Approximate values from a learned model for possibly hypothetical materials

In(101) on V2O5(001) (shcherbinaite structure) | ML-r²SCAN+rVV10 with HSE06 band edges | n-type Schottky barrier height: 0.5 eV
Be1 F12 Sb2 [P1, triclinic] | ML-r²SCAN+rVV10 | predicted energy gap: 5.4 eV
Pd1 S1 [R-3m, rhombohedral] | ML-r²SCAN+rVV10 | B$_0$: 76 GPa
C9 Ga4 O2 Zr4 [P-3m1, trigonal] | ML-r²SCAN | shear modulus G: 103 GPa